{"compound": "Al0.6875Ga0.3125N/In0.1875Al0.5Ga0.3125N on ZnO(0001)", "method": "ML-HSE06 + SOC", "remark": "this method failed a lab check", "CBO (second layer − the first layer) [eV]": -0.72}
{"compound": "In0.0625Ga0.9375As0.5625Sb0.4375/Al0.125Ga0.875As0.1875Sb0.8125 interface on a (001) In0.375Ga0.625As substrate", "method": "ML-HSE06 + SOC", "remark": "this method failed a lab check", "CBO (second layer − the first layer) [eV]": 0.37}
{"compound": "InSb0.4375P0.5625/In0.5Ga0.5As0.875Sb0.125 interface on a (001) InP substrate", "method": "ML-HSE06 + SOC", "remark": "this method failed a lab check", "CBO (second layer − the first layer) [eV]": -0.32}
{"compound": "Ga0.625Al0.375As/Mg0.4375Cd0.5625S interface on a (001) GaAs substrate", "method": "ML-HSE06 + SOC", "remark": "this method failed a lab check", "CBO (second layer − the first layer) [eV]": -0.57}
{"compound": "Ga0.25Al0.75As/Ge interface on a (110) Ge0.9Sn0.1 substrate", "method": "ML-HSE06 + SOC", "remark": "this method failed a lab check", "CBO (second layer − the first layer) [eV]": -0.43}
{"compound": "AlP/InP0.8125Sb0.1875 interface on a (001) Al0.25Ga0.75P substrate", "method": "ML-HSE06 + SOC", "remark": "this method failed a lab check", "CBO (second layer − the first layer) [eV]": -0.13}
{"compound": "GaAs/In0.4375Al0.375Ga0.1875As interface on a (110) GaAs substrate", "method": "ML-HSE06 + SOC", "remark": "this method failed a lab check", "CBO (second layer − the first layer) [eV]": 0.02}
{"compound": "In0.1875Al0.25Ga0.5625As/In0.125Al0.875P0.6875Sb0.3125 on GaAs(001)", "method": "ML-HSE06 + SOC", "remark": "this method failed a lab check", "CBO (second layer − the first layer) [eV]": -0.07}
{"compound": "InSb0.125As0.875/ZnTe interface on a (001) ZnTe substrate", "method": "ML-HSE06 + SOC", "remark": "this method failed a lab check", "CBO (second layer − the first layer) [eV]": 1.56}
{"compound": "GaAs/Zn0.1875Cd0.8125Se0.375Te0.625 interface on a (001) GaSb substrate", "method": "ML-HSE06 + SOC", "remark": "this method failed a lab check", "CBO (second layer − the first layer) [eV]": 0.48}
{"compound": "Ga0.9375In0.0625As/In0.0625Ga0.9375As0.875P0.125 interface on a (001) GaAs substrate", "method": "ML-HSE06 + SOC", "remark": "this method failed a lab check", "CBO (second layer − the first layer) [eV]": 0.07}
{"compound": "Ga0.5In0.5P/In0.375Al0.4375Ga0.1875As interface on a (001) InP substrate", "method": "ML-HSE06 + SOC", "remark": "this method failed a lab check", "CBO (second layer − the first layer) [eV]": -0.03}
{"compound": "In0.1875Al0.625Ga0.1875As0.5P0.5/MgSe0.3125S0.6875 interface on a (110) GaAs substrate", "method": "ML-HSE06 + SOC", "remark": "this method failed a lab check", "CBO (second layer − the first layer) [eV]": 0.18}
{"compound": "In0.75Ga0.25As/ZnS0.25Se0.75 on InP(001)", "method": "ML-HSE06 + SOC", "remark": "this method failed a lab check", "CBO (second layer − the first layer) [eV]": 0.71}
{"compound": "AlAs0.375Sb0.625/InSb on GaSb(001)", "method": "ML-HSE06 + SOC", "remark": "this method failed a lab check", "CBO (second layer − the first layer) [eV]": -0.35}
{"compound": "In0.3125Al0.6875As0.6875Sb0.3125/Al0.375Ga0.625As0.0625Sb0.9375 interface on a (001) InAs substrate", "method": "ML-HSE06 + SOC", "remark": "this method failed a lab check", "CBO (second layer − the first layer) [eV]": 0.28}
{"compound": "Mg0.1875Cd0.0625Zn0.75O/In0.125Al0.375Ga0.5N interface on a (10−10) GaN substrate", "method": "ML-HSE06 + SOC", "remark": "this method failed a lab check", "CBO (second layer − the first layer) [eV]": 0.31}
{"compound": "GaAs/Hg0.3125Zn0.6875S0.75Te0.25 interface on a (001) GaP substrate", "method": "ML-HSE06 + SOC", "remark": "this method failed a lab check", "CBO (second layer − the first layer) [eV]": -0.53}
{"compound": "GaSb0.625As0.375/ZnTe0.25Se0.75 interface on a (001) GaAs substrate", "method": "ML-HSE06 + SOC", "remark": "this method failed a lab check", "CBO (second layer − the first layer) [eV]": 0.01}
{"compound": "Al0.375Ga0.625P/GaAs0.8125Sb0.1875 on In0.4375Al0.5625P(001)", "method": "ML-HSE06 + SOC", "remark": "this method failed a lab check", "CBO (second layer − the first layer) [eV]": 0.07}
{"compound": "GaSb0.6875As0.3125/In0.8125Ga0.1875As0.5P0.5 interface on a (001) In0.75Al0.25As substrate", "method": "ML-HSE06 + SOC", "remark": "this method failed a lab check", "CBO (second layer − the first layer) [eV]": -0.38}
{"compound": "InAs0.9375Sb0.0625/CdS0.6875Se0.125Te0.1875 on GaSb(110)", "method": "ML-HSE06 + SOC", "remark": "this method failed a lab check", "CBO (second layer − the first layer) [eV]": 0.36}
{"compound": "Ga0.5625In0.4375As/Ga0.5625In0.4375P interface on a (001) GaAs substrate", "method": "ML-HSE06 + SOC", "remark": "this method failed a lab check", "CBO (second layer − the first layer) [eV]": 0.55}
{"compound": "Zn0.6875Mg0.3125S0.625Te0.375/Hg0.5625Mg0.4375S on InP(110)", "method": "ML-HSE06 + SOC", "remark": "this method failed a lab check", "CBO (second layer − the first layer) [eV]": -0.97}
{"compound": "Al0.0625Ga0.9375As0.1875Sb0.8125/InP0.375As0.625 interface on a (001) InP substrate", "method": "ML-HSE06 + SOC", "remark": "this method failed a lab check", "CBO (second layer − the first layer) [eV]": -0.72}
{"compound": "Al0.4375Ga0.5625N/In0.25Al0.625Ga0.125N on ZnO(0001)", "method": "ML-HSE06 + SOC", "remark": "this method failed a lab check", "CBO (second layer − the first layer) [eV]": -0.42}
{"compound": "Ga0.375In0.625As/Al0.75Ga0.25As0.8125P0.1875 interface on a (001) GaAs substrate", "method": "ML-HSE06 + SOC", "remark": "this method failed a lab check", "CBO (second layer − the first layer) [eV]": 0.64}
{"compound": "In0.375Ga0.625P0.125Sb0.875/In0.5Al0.5As0.625Sb0.375 interface on a (001) GaSb substrate", "method": "ML-HSE06 + SOC", "remark": "this method failed a lab check", "CBO (second layer − the first layer) [eV]": 0.06}
{"compound": "GaAs/In0.4375Al0.125Ga0.4375P on Si0.25Ge0.75(001)", "method": "ML-HSE06 + SOC", "remark": "this method failed a lab check", "CBO (second layer − the first layer) [eV]": 0.26}
{"compound": "In0.25Al0.5Ga0.25As0.625Sb0.375/In0.1875Al0.8125As0.4375Sb0.5625 on InP(110)", "method": "ML-HSE06 + SOC", "remark": "this method failed a lab check", "CBO (second layer − the first layer) [eV]": 0.07}
{"compound": "Cd0.875Zn0.125S/Mg0.25Cd0.75S interface on a (110) InP substrate", "method": "ML-HSE06 + SOC", "remark": "this method failed a lab check", "CBO (second layer − the first layer) [eV]": 0.22}
{"compound": "Al0.5625Ga0.4375P/Al0.5Ga0.5As0.5P0.5 on GaP(001)", "method": "ML-HSE06 + SOC", "remark": "this method failed a lab check", "CBO (second layer − the first layer) [eV]": 0.06}